Output of a DFT surrogate for real and hypothetical materials.

With ML-DFT-r2SCAN, we obtain for the interface between RhRu and amorphous SiO2 (remark: a learned potential made the glass) an unrelaxed W_ad of 0.69 J m-2.
Calculations on the interface between crystalline SiTa and amorphous Al2O3 with ML-DFT-r2SCAN (remark: a learned potential made the glass) yield an unrelaxed W_ad of 1.57 J m-2.
Calculations on the interface between crystalline TaSi and amorphous Al2O3 with ML-DFT-r2SCAN (remark: a learned potential made the glass) yield an unrelaxed W_ad of 1.57 J m-2.
With ML-DFT-r2SCAN, we obtain for the interface between crystalline HfPtC2 and amorphous HfO2, interfacial oxygen 7 nm⁻² (remark: a learned potential made the glass) an unrelaxed W_ad of 2.88 J m-2.